Calculated results with some random noise added

compound, case, theory, +2/+1 thermodynamic level below the CBM [eV]
3C-SiC, Cl replacing a C atom, approximate HSE06, 1